Estimates, from a fitted model

# ML-estimated lattice constant a [ångströms]; ML-estimated melting point T_m [K]; ML-estimated formation energy [eV/at.]
I4/mmm Ca2Mn3As2O2 = 4.016 1600 -1.62
rhombohedral CoTi2GeO6 (R-3, rhombohedral) = 5.249 1500 -2.50
rhombohedral Rb2LiLuCl6 (R-3m, rhombohedral) = 8.55 990 -2.44
tetragonal CaFeGe (P4/nmm, tetragonal) = 4.145 1400 -0.41
hexagonal CeRuCd (P-62m, hexagonal) = 7.94 1200 -0.39
tetragonal ZrZnSiAs (P4/nmm, tetragonal) = 3.724 1500 -0.69
tetragonal RbCoAs (P4/nmm, tetragonal) = 4.237 1100 -0.37
I4/mcm Ca5Ga3 = 8.11 1000 -0.42
cubic CaCo3N (Pm-3m, cubic) = 4.048 1500 -0.34
cubic spinel NiO4Rh2 = 8.50 1700 -1.05
I4/mmm Ce0.53Nd0.47Mn2Ge2 = 4.153 1600 -0.56
cubic F6Na3Tl (Fd-3, cubic) = 8.85 990 -2.57
cubic Ti0.9Si0.1N (Fm-3m, cubic) = 4.802 2700 -1.69
cubic Rb3Cu20Te13 (Fm-3, cubic) = 12.76 1100 -0.30
hexagonal YbAu2Bi (P6_3/mmc, hexagonal) = 4.619 1100 -0.62
P4/mbm Rb3H5Ca = 6.94 830 -0.37